Rough figures, taken from calculations and perturbed at random

At the approximate HSE06 level, the Zr_Y-H_i complex in cubic Y2O3 shows a complex binding energy, Zr_Y(+1) + H_i(-1) → Zr_Y–H_i(0) of 0.15 eV.
At the approximate r2SCAN level, Ar on interstitial sites carrying total charge 0 in θ-Al2O3 shows an energy barrier for diffusion (excluding formation) (along [0 1 0]) of 0.17 eV.
According to approximate HSE06, Sn on Ga's site next to Zn on Ga's site in β-Ga2O3 has a pair binding energy for a Fermi level at the conduction band's bottom of 0.36 eV.
According to approximate HSE06, Mn on Ga's site next to a vacancy of N in hexagonal GaN has a ε(+2/+1) above the valence band maximum of 0.94 eV.
At the approximate HSE06 level, Ti at a Si site beside C at a Si site in beta-Si3N4 (P63/m) shows a transition level above valence band (+1/0) of 0.29 eV.
At the approximate HSE06 level, a missing O atom beside a Ti atom occupying a Hf site in o-HfO2 (Pca21) shows a ε(-2/-4) above the valence band maximum of 5.19 eV.
According to approximate HSE06, a complex of a Si atom occupying a Zr site and a vacancy on the Zr site in monoclinic ZrO2 (remark: the host may rearrange around Si_Zr–v_Zr(0); the host may rearrange around v_Zr(0); v_Zr can rearrange into a lower defect) has a binding energy for all-neutral constituents of 0.91 eV.
According to approximate r2SCAN, the +3 state of mobile interstitial As in ZrSiO4 (I41/amd) (zircon-type) has a rate-limiting migration barrier (along [0 0 1]) of 1.08 eV.